Cs₂GaSb₂ (Pnma, orthorhombic), Si_Ga center by ML-r²SCAN with HSE06 band edges (remark: further charges may be stable) → (+1/0) donor level above the valence band 1.0 eV
Nb₃Au₂ in contact with AlSb(110) by ML-r²SCAN → interfacial energy σ 0.7 J m⁻²